Estimated by a model fitted to DFT

## monoclinic HfO2 [P21/c], nearest-neighbour pair of an extra Mn atom between lattice sites and N at an interstitial site
ML-predicted HSE06 results
fixed-charge binding energy for Mn_i(-1) + N_i(-3) → Mn_i–N_i(-4): -0.08 eV

## MgO [Fm-3m], interstitial Cu with one Nb atom in place of a host Mg atom as its nearest neighbour
surrogate HSE06 results
binding energy (positive if they attract) (Nb_Mg(0) + Cu_i(-1) → Nb_Mg–Cu_i(-1)): 1.09 eV

## α-Al2O3, complex of the Al vacancy and Ba at a site normally held by Al at nearest-neighbour separation
ML-estimated HSE06 results
complex binding energy with E_F at mid-gap: -0.3 eV

## 4H-SiC [P63mc], one Sn atom in place of a host Si atom and an interstitial N atom on neighbouring sites
surrogate HSE06 results
defect-pair binding energy for Sn_Si(0) + N_i(0) → Sn_Si–N_i(0): -0.21 eV

## wurtzite GaN [P63mc], K on Ga's site next to Zn on Ga's site
ML-estimated HSE06 results
energy gain upon K_Ga(-2) + Zn_Ga(-1) → K_Ga–Zn_Ga(-3): -0.8 eV

## bixbyite In2O3, Ca_In-Ti_In pair
estimated HSE06 results
binding energy (positive if they attract) (Ca_In(-1) + Ti_In(+1) → Ca_In–Ti_In(0)): 0.57 eV

## cubic Y2O3, Cd_Y substitutional defect as a nearest neighbour of the Si-on-Y substitution
ML-HSE06 results
complex binding energy, Cd_Y(+1) + Si_Y(+2) → Cd_Y–Si_Y(+3): 0.41 eV

## α-quartz SiO2, Si vacancy paired with the Be_Si substitutional defect at nearest-neighbour distance
ML-predicted HSE06 results
association energy for Be_Si(+1) + v_Si(0) → Be_Si–v_Si(+1): 2.57 eV